# Machine-learning estimates (not first-principles results)

We ran ML-DFT-r2SCAN on bismuth in copper at 900 K and found that its free energy of segregation to grain boundaries is -1.00 eV.
When CuTe2Cl (100) in P21/c, monoclinic is calculated with ML-r²SCAN+rVV10, the surface energy is 0.21 J/m2.
We ran ML-DFT-HSE06 on a selenium-for-arsenic substitution (Se_As) in Sr2MgAs2 in Cmc21, orthorhombic (remark: further charges may be stable) and found that its transition level above valence band (0/-1) is 2.01 eV.
When the (110) surface of LaPaO4 in Fd-3m is calculated with ML-DFT-r2SCAN, the ionization potential is 5.34 eV.
When NaCaAs in F-43m is calculated with ML-r²SCAN, quasi-harmonic to first order, the mean linear thermal expansion at 300 K by r2SCAN is 16.7 10⁻⁶/K.
When Ni11SnMo3As10 in Cmce is calculated with ML-r²SCAN+rVV10, the shear modulus is 63 GPa.
We ran ML-r²SCAN+U+rVV10 on Cu3AgWF10 in C2, monoclinic (absolute temperature 300 K) and found that its isotopically pure lattice thermal conductivity is 0.59 W/(m K).
When AlFe2Co11Ir2Pt8 in C2/m, monoclinic is calculated with ML-DFT-r2SCAN, the estimated band gap is 0.00 eV.
When a-Te-As-Ge (32 at.% As and 16 at.% Ge, balance Te) is calculated with an ML model of a learned potential, the density is 5.17 g/cm³.
We ran ML-DFT-r2SCAN on Ba2TmBiO6 in R-3, rhombohedral and found that its static dielectric constant is 23.6.
We ran ML-DFT-r2SCAN on a neutral missing carbon atom (v_C) in SrFe4C4 in I4/m, tetragonal (at the C-rich extreme) and found that its formation energy is 0.98 eV.
We ran ML-DFT-r2SCAN on La6CoIr5 (132) in Cmmm, orthorhombic and found that its work function is 2.88 eV.